Estimated by a model fitted to DFT

P42/mnm SnO2(110) on F-43m AgI(100) / estimated r2SCAN+rVV10 / work of separation 0.85 J/m²
P6₃/mmc AuSn(10-11)/Fm-3m KBr(100) / estimated r2SCAN+rVV10 (remark: this method failed a lab check: work of separation) / work of separation 0.4 J/m²
Cd(0001)–fluorite-structured PbF₂(110) interface / estimated r2SCAN+rVV10 (remark: this method failed a lab check: a work of adhesion's change between two substrates) / work of separation 0.36 J/m²
Pm-3m ZrRu(100)/Im-3m W(100) / estimated r2SCAN+rVV10 / work of separation 7.51 J/m²
Fm-3m NbN(100)/Ibam V₆Si₅(110) / estimated r2SCAN+rVV10 / work of separation 2.69 J/m²
Fd-3m Bi₂Ru₂O₇(111)/R-3m Sb₂Te₃(0001) / estimated r2SCAN+rVV10 (remark: this method failed a lab check: work of separation) / work of separation 0.63 J/m²
Im-3m Cs(100)/I4/mmm In(001) / estimated r2SCAN+rVV10 / work of separation 0.8 J/m²
P4/mmm FePt(001)/P6₃mc ZnO(10-10) / estimated r2SCAN+rVV10 (remark: this method failed a lab check: work of separation) / work of separation 1.96 J/m²
Pm-3n Mo3Si(100) on Im-3m Nb(100) / estimated r2SCAN+rVV10 / work of separation 4.67 J/m²
P3₁21 Se(10-10)/R-3m RbTmS₂(10-11) / estimated r2SCAN+rVV10 / work of separation 0.37 J/m²
Pm-3m TmAu(100)/P-3m1 CaZn₂P₂(0001) / estimated r2SCAN+rVV10 (remark: this method failed a lab check: work of separation) / work of separation 2.08 J/m²
Fd-3m Bi2Ru2O7(111) on P63/mmc V2AlC(0001) / estimated r2SCAN+rVV10 / work of separation 4.57 J/m²
Pd(111)–Mo-terminated cubic perovskite-structured SrMoO₃(001) interface / estimated r2SCAN+rVV10 (remark: this method has passed no lab check, and failed one on pairs that react) / work of separation 2.34 J/m²
P2₁/m TiS₃(10-1)/I4/mcm Ba₃SiO₅(001) / estimated r2SCAN+rVV10 / work of separation 0.75 J/m²
Pm-3n Nb₃Pt(100)/Pnma Ca₂Si(011) / estimated r2SCAN+rVV10 (remark: this method failed a lab check: work of separation) / work of separation 2.3 J/m²
Pm-3m TbHg(110) on Fm-3m PtSn2(110) / estimated r2SCAN+rVV10 / work of separation 1.93 J/m²